Surrogate-model predictions

* I4/mmm Ca4P2O(001) on Amm2 BaTiO3(100): ML-predicted r2SCAN+rVV10 work of separation 1.61 J/m²
* Pm-3m ZrRu(100) on P213 RuSi(100): ML-predicted r2SCAN+rVV10 (remark: this method failed a lab check: work of separation) work of separation 4.83 J/m²
* C15 ZrW2 (110)/cubic PbTe (110) stack: ML-predicted r2SCAN+rVV10 (remark: this method failed a lab check: work of separation) work of separation 2.2 J/m²
* bcc Cs (100)/antiperovskite Ti3InN (100) stack: ML-predicted r2SCAN+rVV10 work of separation 0.63 J/m²
* F-43m BAs(111)A on R-3m CuInO2(01-12): ML-predicted r2SCAN+rVV10 work of separation 2.24 J/m²
* cubic LaPt2 (100)/hcp Os (10-10) stack: ML-predicted r2SCAN+rVV10 work of separation 3.77 J/m²
* cubic ScAl3 (100)/γ′-Cu3Al (021) stack: ML-predicted r2SCAN+rVV10 work of separation 2.71 J/m²
* film of W (110) on B-terminated MoB2 (0001) (rhombohedral MoB2 type): ML-predicted r2SCAN+rVV10 (remark: this method has passed no lab check, and failed one on pairs that react) work of separation 5.23 J/m²
* cubic Ca (111)/cubic Nb3Sn (111) stack: ML-predicted r2SCAN+rVV10 work of separation 2.04 J/m²
* tetragonal TaTe4 (100)/fluorite-type PrH2 (110) stack: ML-predicted r2SCAN+rVV10 work of separation 1.25 J/m²
* Pt3Sn(111) on TiO2(101) (anatase structure): ML-predicted r2SCAN+rVV10 (remark: this method failed a lab check: a work of adhesion's change between two substrates) work of separation 0.74 J/m²
* film of Pt (111) on B-terminated ScB2 (0001) (aluminium diboride type): ML-predicted r2SCAN+rVV10 (remark: this method has passed no lab check, and failed one on pairs that react) work of separation 4.76 J/m²
* hexagonal Hf (0001)/trigonal Ta2C (0001) stack: ML-predicted r2SCAN+rVV10 work of separation 5.3 J/m²
* P4/mbm Mo3B2(110) on P-3m1 MgI2(0001): ML-predicted r2SCAN+rVV10 (remark: this method failed a lab check: work of separation) work of separation 0.37 J/m²
* film of Ca (001) on MgO (001) (rock salt type): ML-predicted r2SCAN+rVV10 (remark: this method failed a lab check: a work of adhesion's change between two substrates) work of separation 0.3 J/m²
* fcc Al (111)/tetragonal Nb5Si3 (110) stack: ML-predicted r2SCAN+rVV10 work of separation 3.38 J/m²
* Pnma SrCaSn(100) on I4/mmm Sr2TiO4(001): ML-predicted r2SCAN+rVV10 work of separation 0.68 J/m²
* tetragonal SnO2 (100)/cubic CaSe (100) stack: ML-predicted r2SCAN+rVV10 work of separation 0.55 J/m²
* Pm-3m PrB6(111) on R-3m Ti8C5(0001): ML-predicted r2SCAN+rVV10 work of separation 3.95 J/m²
* tetragonal WSi2 (001)/cubic TiN (100) stack: ML-predicted r2SCAN+rVV10 work of separation 1.73 J/m²
* orthorhombic K2PtS2 (001)/cubic CaS (100) stack: ML-predicted r2SCAN+rVV10 work of separation 0.27 J/m²
* fcc Al (100)/tetragonal Zr2Ni (110) stack: ML-predicted r2SCAN+rVV10 work of separation 3.24 J/m²
* cubic CeO2 (111)/orthorhombic RuSb2 (010) stack: ML-predicted r2SCAN+rVV10 work of separation 0.63 J/m²
* cubic ZrRu (111)/tetragonal CoSn2 (110) stack: ML-predicted r2SCAN+rVV10 work of separation 3.54 J/m²